However they are worded, all statements below give machine-learned estimates of the named method's results, not calculations or measurements. Some random noise has been added.

Applied to Ru (0001) on rutile-structured SnO2 (110) with F at a coverage of 1/3 ML where the two meet (remark: this method failed a lab check: a work of adhesion's change between two substrates), ML-r²SCAN+rVV10 gives the interfacial work of separation (both surfaces relaxed, impurity retained by the one that binds it more strongly) as about 2.5 J m-2.
With the ML-r²SCAN+rVV10 functional, the work of separation for the Li (110)/ζ-Fe2N-structured Mo2C (111) boundary decorated with H impurities at 6.1e14 cm⁻² (remark: this method has passed no lab check, and failed one on pairs that react) works out to 2.6 J m-2.
ML-r²SCAN+rVV10 puts the relaxed interfacial work of separation for TiO2-terminated cubic perovskite-structured BaTiO3 (001) coated with Ir (001), with Mn at 6.3 atoms per nm² at the boundary (remark: this method failed a lab check: a work of adhesion's change between two substrates) at about 3.2 J m-2.
Next is an interface holding Cl at an areal density of 10.5 nm^-2 between Rh (111) and TiO2 (110) (rutile type) (remark: this method failed a lab check: a work of adhesion's change between two substrates), where ML-r²SCAN+rVV10 puts the impurity-modified work of separation at about 0.57 J m-2.
The ML-r²SCAN+rVV10 value of the relaxed separation energy per unit area for the TiN (001)/B-type pentoxide-structured Nb2O5 (111) interface with 1.2e15 atoms/cm² of B (remark: this method failed a lab check: a work of adhesion's change between two substrates) is about 1.3 J m-2.
The value we adopt for the ML-r²SCAN+rVV10 relaxed separation work (lower of the values for leaving the impurity on the film or on the substrate) of MnP-structured PtSi (011) coated with Tl (0001), with 6.9e14 atoms/cm² of F at the boundary (remark: this method has passed no lab check, and failed one on pairs that react) is 0.8 J m-2.
This section concerns Sn (100) bonded to fluorite-structured CoSi2 (110) with a sheet density of 1.0e15 H atoms per cm² in between (remark: not checked against measurements), whose work of adhesion (energy per area to part the interface into relaxed surfaces, leaving the impurity where the energy is lower) in ML-r2SCAN meta-GGA is 0.5 J m-2.
The value we adopt for the ML-r2SCAN meta-GGA film-substrate work of separation (including relaxation, with the impurity remaining on the surface where it is more stable) of the TiAl (101)/orthorhombic perovskite-structured CaZrO3 (001) stack with N at 13.0 atoms per nm² between the layers (remark: not checked against measurements) is 1.4 J m-2.
In this work, the relaxed work of separation (cost per unit area of detaching the film, with the impurity on the more favourable face) for the RuAl (110)/ζ-Fe2N-structured Mo2C (111) boundary decorated with C impurities at 3.4e14 cm⁻² (remark: not checked against measurements) at the ML-r2SCAN meta-GGA level is 3.19 J m-2.
The ML-r²SCAN+rVV10 functional places the separation energy per unit area (after relaxation, impurity kept on the side that minimizes the energy) for an interface holding O at an areal density of 7.8 nm^-2 between NiAl (110) and fluorite-structured NiSi2 (110) (remark: this method has passed no lab check, and failed one on pairs that react) at 1.18 J m-2.
Here the interfacial work of separation (both surfaces relaxed, impurity retained by the one that binds it more strongly) for the Au (001)/rutile-structured IrO2 (100) junction incorporating P impurities at 1.2e15 cm⁻² (remark: this method has passed no lab check, and failed one on pairs that react) is given by ML-r²SCAN+rVV10 as 1.7 J m-2.
What does ML-r²SCAN+rVV10 give for the separation energy per unit area (after relaxation, impurity kept on the side that minimizes the energy) of B-terminated aluminium diboride-structured NbB2 (0001) covered first with 6.9e14 Cl atoms per square centimetre and then with Os (0001) (remark: this method has passed no lab check, and failed one on pairs that react)? about 0.3 J m-2.
Question: For the Nb (110)/rock salt-structured TiN (001) junction incorporating 0.17 ML of Ti (remark: not checked against measurements), what is the work of separation in ML-r2SCAN meta-GGA? Answer: 2.11 J m-2.
According to ML-r²SCAN+rVV10, the interfacial work of separation (both surfaces relaxed, impurity retained by the one that binds it more strongly) for O-terminated delafossite-structured PtCoO2 (0001) covered first with 1.0e15 atoms/cm² of N and then with Rh (111) (remark: this method has passed no lab check, and failed one on pairs that react) equals 0.54 J m-2.
Within ML-r²SCAN+rVV10, the interfacial work of separation (both surfaces relaxed, impurity retained by the one that binds it more strongly) for Mo (110) on Ga2O3 (100) (β-gallia type) with 1.3e15 F atoms per square centimetre where the two meet (remark: this method failed a lab check: a work of adhesion's change between two substrates) comes to about 0.8 J m-2.
Estimated interfacial work of separation for a layer of TiN (001) on a substrate of Ti-terminated 312 MAX-structured Ti3SiC2 (0001) with P at 0.41 monolayer coverage sandwiched between them (remark: not checked against measurements) (ML-r2SCAN meta-GGA): 0.70 J m-2.
Modelling TiAl (101) in contact with Ti-terminated 211 MAX-structured Ti2SnC (0001) across an interface containing a sheet density of 4.3e14 O atoms per cm² (remark: this method has passed no lab check, and failed one on pairs that react) with ML-r²SCAN+rVV10, one finds that the impurity-modified work of separation is about 3.08 J m-2.
